Machine-learning estimates, not calculations

According to ML-r2SCAN+rVV10, an Im-3m Ir3Ge7(110)/Fd-3m TiW(110) [bcc (110)] junction has a W_sep of 3.91 J m⁻².
At the ML-r2SCAN+rVV10 level, a Fm-3m tantalum carbide (100)/Ccce AuSn4(110) junction shows a W_sep of 1.05 J m⁻².